Estimates, from a fitted model

ML-estimated thermal conductivity [W/(m K)]
Sn6Se5S is 1.07
Cs3AgCl4 is 0.407
BaScTe3 is 1.47
rhombohedral Sc0.91Yb0.09BO3 (R-3c) is 14.2
NaSi3P3 is 5.6
V0.3B0.7 is 84
YbAs2S4 is 1.38
monoclinic RbAlBr4 (P21/c) is 0.478
Al2HgTe4 is 1.18
Na9CdB2Sb3S16 is 0.69
KZnBi is 2.11
Rb0.6Cs0.4MnO4 is 1.47
BeAs0.4P1.6N4 is 18.7
NaMnPb2F7 is 0.90
P4/nmm YbAgAs2 is 9.6
Ca3.6Ho0.4Bi3 is 0.87
cubic Er2Ti2S7 (Fd-3m) is 0.91
Zn0.84Mn0.16Te is 3.58
Li2Ge5O11 is 5.4
KSm(WO4)2 is 2.64
K3CdReH2O7 is 1.02
tetragonal Ta3Te2 (I4/mmm) is 7.9
Ga0.25Si0.75Se is 3.53
LiAgSe is 1.02
Sr3ZrCo3O8 is 2.29
LiTe4InCu2 is 2.17
cubic CaH1.92F0.08 (Fm-3m) is 5.5
Li2SmErF8 is 3.22
TeH9S2O3F5 is 0.87
orthorhombic BrHMgO (Pnma) is 2.70
LiCdAg is 95
SNCl is 2.59